Machine-learning estimates, not calculations

alpha-gallium nitride, cobalt–beryllium complex (Coᵢ–Beᵢ); ML-predicted hybrid DFT (HSE06); E_bind (Beᵢ²⁺ + Coᵢ²⁺ -> (Beᵢ-Coᵢ)⁴⁺, energy cost of separating the pair) -1.44 eV
monoclinic hafnium oxide (P2₁/c), nickel–fluorine complex (Niᵢ–F_{O}); surrogate hybrid DFT (HSE06); E_bind (F_{O}⁺ + Niᵢ²⁺ -> (F_{O}-Niᵢ)³⁺, energy cost of separating the pair) -0.46 eV
monoclinic ZrO2 (P21/c), P on O's site next to a vacancy of O; ML-hybrid DFT (HSE06); E_bind (P_{O}⁵⁺ + V_{O}²⁺ -> (P_{O}-V_{O})⁷⁺, energy cost of separating the pair) -0.79 eV
zinc-blende Si₀.₅Ge₀.₅ (F4̄3m), copper–nitrogen complex (Cuᵢ–N_{Ge}), ordered alloy phase; ML-hybrid DFT (HSE06); E_bind (N_{Ge}⁻ + Cuᵢ⁺ -> (N_{Ge}-Cuᵢ)⁰, energy cost of separating the pair) 1.37 eV
low quartz (silica), iron–nitrogen complex (Feᵢ–N_{O}); ML-predicted hybrid DFT (HSE06); E_bind (EF at the CBM, energy cost of separating the pair) 0.32 eV
silicon-I, cobalt–selenium complex (Coᵢ–Se_{Si}); ML-predicted hybrid DFT (HSE06); E_bind (Se_{Si}⁰ + Coᵢ⁰ -> (Se_{Si}-Coᵢ)⁰, energy cost of separating the pair) 0.63 eV
rutile tin dioxide (P4₂/mnm), nitrogen–chlorine complex (Nᵢ–Clᵢ); estimated hybrid DFT (HSE06); E_bind (Clᵢ⁺ + Nᵢ⁻ -> (Clᵢ-Nᵢ)⁰, energy cost of separating the pair) 1.45 eV
c-indium oxide, beryllium–gallium complex (Beᵢ–Ga_{In}); ML-hybrid DFT (HSE06); E_bind (Ga_{In}⁰ + Beᵢ²⁺ -> (Ga_{In}-Beᵢ)²⁺, energy cost of separating the pair) 0.4 eV
ordered Hf₀.₅Zr₀.₅O₂ (Pc), germanium–fluorine complex (Ge_{Hf}–F_{O}), ordered alloy phase; surrogate hybrid DFT (HSE06); E_bind (EF at the CBM, energy cost of separating the pair) 0.15 eV
α-quartz GeO2 (P3121), Ti on Ge's site next to interstitial Cr; surrogate hybrid DFT (HSE06); E_bind (Ti_{Ge}⁰ + Crᵢ²⁺ -> (Ti_{Ge}-Crᵢ)²⁺, energy cost of separating the pair) 0.3 eV
theta-alumina, vanadium in an interstitial position adjacent to nitrogen in an interstitial position; estimated hybrid DFT (HSE06); E_bind (Nᵢ⁻ + vanadiumᵢ²⁺ -> (Nᵢ-vanadiumᵢ)⁺, energy cost of separating the pair) 2.32 eV
h-boron nitride, silicon–carbon complex (Si_{B}–C_{N}); estimated hybrid DFT (HSE06); E_bind (neutral defects, energy cost of separating the pair) 2.96 eV
2H-MoS2 (P63/mmc), F on S's site next to interstitial Mn; surrogate hybrid DFT (HSE06); E_bind (F_{S}⁰ + Mnᵢ²⁺ -> (F_{S}-Mnᵢ)²⁺, energy cost of separating the pair) 0.5 eV
zinc-blende indium phosphide, tungsten–barium complex (W_{In}–Ba_{In}); surrogate hybrid DFT (HSE06); E_bind (EF at the CBM, energy cost of separating the pair) 0.48 eV
wurtzite aluminum nitride, cobalt–strontium complex (Coᵢ–Sr_{Al}); ML-estimated hybrid DFT (HSE06); E_bind (Sr_{Al}⁻ + Coᵢ²⁺ -> (Sr_{Al}-Coᵢ)⁺, energy cost of separating the pair) 1.6 eV
diamond-cubic germanium (Fd3̄m), silicon–ruthenium complex (Si_{Ge}–Ru_{Ge}); ML-estimated hybrid DFT (HSE06); E_bind (neutral defects, energy cost of separating the pair) -0.01 eV
β-silicon nitride, niobium–iron complex (Nb_{Si}–Fe_{Si}); estimated hybrid DFT (HSE06); E_bind (Fe_{Si}²⁻ + Nb_{Si}⁻ -> (Fe_{Si}-Nb_{Si})³⁻, energy cost of separating the pair) -0.37 eV
cubic Y2O3 (Ia-3), Sc on Y's site next to interstitial Ni; ML-estimated hybrid DFT (HSE06); E_bind (Sc_{Y}⁻ + Niᵢ⁻ -> (Sc_{Y}-Niᵢ)²⁻, energy cost of separating the pair) 0.33 eV
MgO (Fm-3m), Cl on O's site next to Ga on Mg's site; ML-predicted hybrid DFT (HSE06); E_bind (EF at midgap, energy cost of separating the pair) -0.33 eV
4H-silicon carbide, substitutional vanadium on the silicon site adjacent to substitutional gallium on the carbon site; ML-hybrid DFT (HSE06); E_bind (Ga_{C}⁰ + vanadium_{Si}⁰ -> (Ga_{C}-vanadium_{Si})⁰, energy cost of separating the pair) 1.52 eV
β-gallium oxide, tungsten–carbon complex (W_{Ga}–C_{O}); estimated hybrid DFT (HSE06); E_bind (C_{O}⁴⁺ + W_{Ga}²⁺ -> (C_{O}-W_{Ga})⁶⁺, energy cost of separating the pair) -2.32 eV
Cu2O (Pn-3m), Sb on Cu's site next to interstitial Fe; estimated hybrid DFT (HSE06); E_bind (Sb_{Cu}⁰ + Feᵢ⁰ -> (Sb_{Cu}-Feᵢ)⁰, energy cost of separating the pair) 0.27 eV
A-lanthanum oxide, copper–iron complex (Cuᵢ–Fe_{La}); surrogate hybrid DFT (HSE06); E_bind (Fe_{La}⁻ + Cuᵢ⁻ -> (Fe_{La}-Cuᵢ)²⁻, energy cost of separating the pair) 1.15 eV
α-tin monoxide (P4/nmm), cobalt–potassium complex (Coᵢ–K_{Sn}); ML-hybrid DFT (HSE06); E_bind (EF at midgap, energy cost of separating the pair) 0.63 eV
CuAu-I ordered In₀.₅Ga₀.₅As, magnesium–aluminum complex (Mg_{In}–Al_{Ga}), ordered alloy phase; estimated hybrid DFT (HSE06); E_bind (Al_{Ga}⁰ + Mg_{In}⁻ -> (Al_{Ga}-Mg_{In})⁻, energy cost of separating the pair) -0.05 eV
anatase TiO2 (I41/amd), Mg on Ti's site next to interstitial K; ML-estimated hybrid DFT (HSE06); E_bind (Fermi level at the host's own trapped hole's level, energy cost of separating the pair) 0.17 eV
hafnium silicate (HfSiO₄) (I4₁/amd), rhenium–aluminum complex (Re_{Si}–Al_{Hf}); surrogate hybrid DFT (HSE06); E_bind (Al_{Hf}⁻ + Re_{Si}³⁻ -> (Al_{Hf}-Re_{Si})⁴⁻, energy cost of separating the pair) -0.47 eV
wurtzite zinc oxide, nitrogen–phosphorus complex (Nᵢ–P_{O}); ML-predicted hybrid DFT (HSE06); E_bind (neutral defects, energy cost of separating the pair) 1.36 eV
cubic boron arsenide (F4̄3m), tantalum–silicon complex (Ta_{B}–Si_{As}); estimated hybrid DFT (HSE06); E_bind (Si_{As}⁻ + Ta_{B}⁰ -> (Si_{As}-Ta_{B})⁻, energy cost of separating the pair) 0.16 eV
IGZO (InGaZnO₄) (P2/m), strontium–cadmium complex (Sr_{Zn}–Cd_{In}), ordered alloy phase; surrogate hybrid DFT (HSE06); E_bind (Cd_{In}⁰ + Sr_{Zn}⁺ -> (Cd_{In}-Sr_{Zn})⁺, energy cost of separating the pair) 0.3 eV
C-type scandium oxide, magnesium–iron complex (Mg_{Sc}–Fe_{Sc}); surrogate hybrid DFT (HSE06); E_bind (EF at midgap, energy cost of separating the pair) 0.09 eV